{"formula": "orthorhombic Sr4AgAuN(112) surface", "sg": "Cmcm, No. 63", "xc": "ML-DFT (r2SCAN)", "surface formation energy [J/m2]": 0.52}
{"formula": "orthorhombic TaAg2SbAs12O24", "sg": "Imma, No. 74", "xc": "ML-DFT (r2SCAN)", "shear modulus [GPa]": 19.7}